interface of CaZrO3 with KTaO3, (001) orientation, at the in-plane lattice constant of YScO3
functional: an ML model of a dielectric-dependent hybrid + spin-orbit coupling
remark: this method failed a lab check
Ev(CaZrO3) - Ev(KTaO3): -0.21 eV

TiMnFe4Si2 [#123]
functional: ML-r2SCAN
estimated Eg: 0.00 eV

BiSbTe [#62]
functional: ML-r²SCAN+rVV10
bare plasma frequency ωpl: 0.81 eV

SrYZn4 [P6/mmm]
functional: ML-r2SCAN
bulk modulus B0: 52 GPa

melt-quenched amorphous Ti23.2Si5.9Ta3.6O67.3
functional: ML-r²SCAN+rVV10
remark: a learned potential made the glass
ρ: 4.10 g/cm³

interface of CaSnO3 with LaGaxSc1−xO3 (x = 0.25), (001) orientation, at the in-plane lattice constant of KTaO3
functional: an ML model of a dielectric-dependent hybrid + spin-orbit coupling
remark: this method failed a lab check
Ev(CaSnO3) - Ev(LaGa0.25Sc0.75O3): -0.84 eV

CsSc3(SO4)2(OH)6 [#2]
functional: ML-r2SCAN
hole mass: 13.7 m_e

melt-quenched amorphous silver-arsenic-selenium-sulfur (2 at.% Ag, 58 at.% As, 18 at.% Se and 22 at.% S)
functional: ML-r²SCAN+rVV10
remark: a learned potential made the glass
ρ: 4.19 g/cm³

interface of InxAl1−xAs (x = 0.5) with AlSb, (001) orientation, at the in-plane lattice constant of InP
functional: ML-HSE06 + spin-orbit coupling
remark: this method failed a lab check
Ev(In0.5Al0.5As) - Ev(AlSb): -0.75 eV

Mn2Ti3Hf(PO4)6 [#146]
functional: ML-HSE06
estimated Eg: 1.72 eV

a-HfO2 with a crystalline Pt3ZrN4 metal gate
functional: ML-r2SCAN
remark: a learned potential made the glass; this method failed a lab check
gate electrode EWF: 4.45 eV

Zr6C3N2 [#12]
functional: ML-r2SCAN
modulus of rigidity: 145 GPa

Na2ZnSc6O11 [#15], (100) facet, from the bulk band edges
functional: ML-r2SCAN
VBM depth below vacuum: 5.53 eV

CrSi3 on amorphous HfSiO4
functional: ML-r2SCAN
remark: a learned potential made the glass
unrelaxed work of separation: 0.86 J/m^2

film of cubic ZnGa2O4(100) on tetragonal PbTiO3(100)
functional: ML-r²SCAN+rVV10 with HSE06 band edges
Ev(ZnGa2O4) - Ev(PbTiO3): -2.17 eV

TlPrTe2 [#166], Va(Te)^× center, at the Te-rich extreme
functional: ML-r2SCAN
energy of formation: 3.75 eV

Au2CdSn [#11]
functional: ML-r2SCAN
resistivity ρ at 300 K: 14.6 μΩ cm

interface of SrxCa1−xTiO3 (x = 0.5) with SrHfxSn1−xO3 (x = 0.75), (001) orientation, at the in-plane lattice constant of LaScO3
functional: an ML model of a dielectric-dependent hybrid + spin-orbit coupling
remark: this method failed a lab check
Ev(Sr0.5Ca0.5TiO3) - Ev(SrHf0.75Sn0.25O3): 0.96 eV

Pd3Zr [#221], (111) facet
functional: ML-LDA
work function φ: 4.98 eV

Y2Al5Zn5 [#47]
functional: ML-r2SCAN
bare plasma frequency ωpl: 4.70 eV

melt-quenched amorphous Sn19.9Al7.5Si5.3Zn2.8O64.5
functional: ML-r²SCAN with HSE06's shift
remark: a learned potential made the glass; this method failed a lab check
estimated Eg (Tauc): 2.95 eV

Ta2Mn6Ni3N7 [#194]
functional: ML-r2SCAN
bare plasma frequency ωpl: 1.71 eV

MoBi on amorphous HfO2
functional: ML-r2SCAN
remark: a learned potential made the glass
unrelaxed work of separation: 0.23 J/m^2

CoSn2/F-terminated diamond(001) interface
functional: ML-r2SCAN
interface energy E_int: -3.51 J/m^2

Ag2OsCl6 [#148]
functional: ML-r²SCAN+rVV10
electron band mass: 5.4 m_e

ZrS2 monolayer supported on Ta(100)
functional: ML-r²SCAN+rVV10
unrelaxed work of separation W_sep: 3.28 J/m^2

BaAg2ZrF8 [#10]
functional: ML-r²SCAN+U
E_form: -3.15 eV atom⁻¹

Y10P5Se4S [#38]
functional: ML-r2SCAN
bare plasma frequency ωpl: 3.84 eV

W31Fe [#225], (110) facet
functional: ML-r2SCAN
surface energy σ: 3.48 J/m^2

a-ZrO2 with a Sn3Cr metal gate
functional: ML-r2SCAN
remark: a learned potential made the glass; this method failed a lab check
gate electrode EWF: 4.19 eV

orthorhombic KFe₂S₃ [Cmcm, No. 63], Tm-for-K substitution, defect formation energy minimized over growth conditions
functional: ML-r²SCAN+rVV10 with HSE06 band edges
remark: further charges may be stable
formation energy with the Fermi level at midgap: 2.48 eV

interface of InAs1−xPx (x = 0.75) with In0.8125Ga0.1875As0.75Sb0.25, (110) orientation, at the in-plane lattice constant of Hg0.0625Cd0.9375Se
functional: ML-HSE06 + spin-orbit coupling
remark: this method failed a lab check
Ec(In0.8125Ga0.1875As0.75Sb0.25) - Ec(InAs0.25P0.75): -0.11 eV